Surrogate-model predictions

Formula	Method	Remark	W_sep [J m⁻²]
V2C(010) (Pbcn)/Co(111) (Fm-3m) interface	estimated r2SCAN+rVV10	-	4.6
PdSb2(100) (Pa-3)/MgO(100) (Fm-3m) interface	estimated r2SCAN+rVV10	this method failed a lab check: work of separation	0.4
Zr9S2(001) (I41/amd)/AuBr(001) (P42/ncm) interface	estimated r2SCAN+rVV10	this method failed a lab check: work of separation	3.1
PrPt2(110) (Fd-3m)/Cu3NbS4(110) (P-43m) interface	estimated r2SCAN+rVV10	this method failed a lab check: work of separation	1.8
Pbcn Rh2S3(100) on F-43m ZnTe(100)	estimated r2SCAN+rVV10	-	1.1
Zr5Te6(11-20) (P-3m1)/Cs2PbCl6(110) (Fm-3m) interface	estimated r2SCAN+rVV10	this method failed a lab check: work of separation	1.5
Fd-3m Si(111) on F-43m ZnS(111)B	estimated r2SCAN+rVV10	-	1.6
HoMg(110) (Pm-3m)/MoO3(100) (Pnma) interface	estimated r2SCAN+rVV10	this method failed a lab check: work of separation	4.8
CaAg(111) (Cmcm)/FeCo(110) (Pm-3m) interface	estimated r2SCAN+rVV10	-	2.4
ThN(100) (Fm-3m)/AgIn5Se8(001) (P-42m) interface	estimated r2SCAN+rVV10	this method failed a lab check: work of separation	1.5
Ti2N(110) covered by La(001)	estimated r2SCAN+rVV10	this method has passed no lab check, and failed one on pairs that react	2.5
Pm-3n Mo3Ga(100) on Im-3m Ta(100)	estimated r2SCAN+rVV10	-	4.9
Fm-3m ScAs(100) on Cmc21 Bi2SiO5(100)	estimated r2SCAN+rVV10	this method failed a lab check: work of separation	1.7
Ag(110) (Fm-3m)/Ta2O5(110) (C2/c) interface	estimated r2SCAN+rVV10	this method failed a lab check: work of separation	0.8
P21/c As2Se3(010) on Fm-3m KH(100)	estimated r2SCAN+rVV10	-	0.3
GdSb(100) (Fm-3m)/CdTe(110) (F-43m) interface	estimated r2SCAN+rVV10	this method failed a lab check: work of separation	0.8